## intermetallic Ti4AgAl5 in P4/mmm
ML-DFT (r2SCAN) results
plasma energy: 3.74 eV

## lanthanum iridium antimonide (La5Ir3Sb2) in I2_13
ML-DFT (r2SCAN) results
plasma energy: 1.37 eV

## V8Ni4AsN in R3m
ML-DFT (r2SCAN) results
plasma energy: 1.39 eV

## YMg5Pt2 in Immm
ML-DFT (r2SCAN) results
plasma energy: 5.15 eV

## Ca2Ni4Ge3Si in P-4m2
ML-DFT (r2SCAN) results
plasma energy: 4.88 eV

## Ca3Y30Hf3SN33O2 in P4mm
ML-r2SCAN+rVV10 results
plasma energy: 2.33 eV

## manganese copper silicide (Mn8Cu9Si2) in Cm
ML-DFT (r2SCAN) results
plasma energy: 2.31 eV

## Ti6BAs2 in P-62m
ML-DFT (r2SCAN) results
plasma energy: 2.11 eV

## intermetallic NiCrRu4 in F-43m
ML-DFT (r2SCAN) results
plasma energy: 4.79 eV

## intermetallic CrAu6Ga5 in Cmmm
ML-DFT (r2SCAN) results
plasma energy: 5.52 eV

## Ag4SnP10 in P-3m1
ML-DFT (r2SCAN) results
plasma energy: 1.36 eV

## scandium iridium zinc germanide (Sc2Ir4ZnGe3) in P-4m2
ML-DFT (r2SCAN) results
plasma energy: 3.75 eV

## zirconium iron arsenide (Zr2Fe12As7) in Pm
ML-DFT (r2SCAN) results
plasma energy: 1.31 eV

## Ni6SiSe2 in I4mm
ML-DFT (r2SCAN) results
plasma energy: 2.60 eV

## intermetallic MoRh2Sc in I4/mmm
ML-DFT (r2SCAN) results
plasma energy: 5.10 eV

## nickel gallium arsenide (Ni2GaAs) in Pmn2_1
ML-DFT (r2SCAN) results
plasma energy: 4.70 eV

## intermetallic Zr5Ga3 in I4/mcm
ML-DFT (r2SCAN) results
plasma energy: 2.32 eV

## SrAg2Au3 in P6/mmm
ML-DFT (r2SCAN) results
plasma energy: 6.11 eV

## barium lanthanum telluride (Ba3La4Te8) in C2/m
ML-r2SCAN, from the Fermi surface results
mean plasma energy ħω_p: 2.52 eV

## intermetallic Ca2CuIn8 in P4/mmm
ML-DFT (r2SCAN) results
plasma energy: 5.75 eV

## Ti2PSe in R3m
ML-DFT (r2SCAN) results
plasma energy: 3.88 eV

## nickel boride (Ni3B2) in P4/mbm
ML-DFT (r2SCAN) results
r2SCAN plasma frequency: 4.31 eV

## La3HfTa14N21 in P-31m
ML-DFT (r2SCAN) results
plasma energy: 3.47 eV

## intermetallic LaOs2In2 in I4/mmm
ML-DFT (r2SCAN) results
plasma energy: 3.85 eV